According to an ML model of the study of a defect (r2SCAN, against HSE06's band edges), interstitial Cu in Lu2Ge2O7 (P41212) (remark: further charges may be stable) has a defect formation energy at mid-gap under the most favorable growth conditions of 1.80 eV.
At the ML-r2SCAN with HSE06 band edges level, interstitial Ge (Geᵢ) in MnGe₃O₈ (Immm) (in the growth that favours it most) (remark: further charges may be stable) shows a formation energy with the Fermi level at midgap of 2.38 eV.
At the ML-r2SCAN with HSE06 band edges level, substitutional Cu on the Zn site (Cu_Zn) in B3 ZnO (in the growth that favours it most) (remark: further charges may be stable) shows a formation energy with the Fermi level at midgap of 0.84 eV.
According to ML-r2SCAN with HSE06 band edges, a vacant Sr site (Va_Sr) in Sr₃Mg₂Ag₂P₄ (P3̄m1) (in the growth that favours it most) (remark: further charges may be stable) has a formation energy with the Fermi level at midgap of 0.61 eV.